| Crystal | Space group | Method | Bulk modulus B [GPa] |
|---|---|---|---|
| LaPd2Sb2O4S2 | #139 | ML-r2SCAN+rVV10 | 85 |